Surrogate-model predictions

ML-estimated r2SCAN+rVV10 predicts that a film of Co2AlSi2(0001) on AgCuS(001) (remark: this method failed a lab check: work of separation) has a work of separation of 2.16 J/m².

ML-estimated r2SCAN+rVV10 predicts that Ag(001) on HfSi2(101) (C49 structure) (remark: this method has passed no lab check, and failed one on pairs that react) has a work of separation of 1.97 J/m².

ML-estimated r2SCAN+rVV10 predicts that a film of Cu2MgSiS4(010) on BiCuS2(001) has a work of separation of 0.79 J/m².

ML-estimated r2SCAN+rVV10 predicts that a film of Tm(10-10) on La2O2S(0001) (remark: this method failed a lab check: work of separation) has a work of separation of 1.68 J/m².

ML-estimated r2SCAN+rVV10 gives the TaC(110)/Co(0001) interface (remark: this method has passed no lab check, and failed one on pairs that react) a work of separation of 4.5 J/m².

ML-estimated r2SCAN+rVV10 predicts that P63/mmc AlTi4N3(0001) on P63/mmc Sr(0001) has a work of separation of 2.13 J/m².

ML-estimated r2SCAN+rVV10 predicts that a film of Pb(100) on Ti3AlN(100) has a work of separation of 1.64 J/m².

ML-estimated r2SCAN+rVV10 predicts that a film of Ag(100) on Fe3Al2Si3(001) (remark: this method failed a lab check: work of separation) has a work of separation of 2.27 J/m².